Surrogate-model predictions

| compound | functional | remark | result |
|---|---|---|---|
| Im-3m W(110) on I-42m Cu2CdSiTe4(103) | ML-estimated r2SCAN+rVV10 | this method failed a lab check: work of separation | work of interfacial separation 2.4 J m⁻² |
| W5Si3(101) [I4/mcm]/IrF3(01-12) [R-3c] interface | ML-estimated r2SCAN+rVV10 | this method failed a lab check: work of separation | work of interfacial separation 3 J m⁻² |
| V3B2(110) [P4/mbm]/LiAlSi(110) [F-43m] interface | ML-estimated r2SCAN+rVV10 | this method failed a lab check: work of separation | work of interfacial separation 3.4 J m⁻² |
| Pnma MoGe2(101) on P-3m1 ZrTe2(0001) | ML-estimated r2SCAN+rVV10 | - | work of interfacial separation 0.9 J m⁻² |
| ZrSe2(0001) [P-3m1]/Rb2Te(111) [Fm-3m] interface | ML-estimated r2SCAN+rVV10 | - | work of interfacial separation 0.3 J m⁻² |
| YRh2(110) [Fd-3m]/TaB2(10-11) [P6/mmm] interface | ML-estimated r2SCAN+rVV10 | - | work of interfacial separation 3.6 J m⁻² |
| interface between Zr(0001) and andalusite-structured Al2SiO5(001) | ML-estimated r2SCAN+rVV10 | this method failed a lab check: a work of adhesion's change between two substrates | work of separation (WoS) 2 J m⁻² |
| Ti6Ge5(011) [Ibam]/TiSi2(111) [Fddd] interface | ML-estimated r2SCAN+rVV10 | - | work of interfacial separation 3.1 J m⁻² |